Estimated by a model fitted to DFT

1. polar orthorhombic HfO2, 1NN complex of an interstitial Li atom with one Lu atom in place of a host Hf atom: surrogate HSE06 (remark: shallow levels aren't counted) ε(+1/0) above the valence band maximum 0.43 eV
2. θ-Al2O3, In occupying one Al site next to the Ge_Al substitutional defect: ML-estimated HSE06 (remark: shallow levels aren't counted) transition level above valence band (+1/-1) 5.13 eV